# Predictions of a model fitted to DFT (not calculations)

Within ML-HSE06, Sc4TiTe4S4 in #12 is found to have a predicted band gap of 0.14 eV.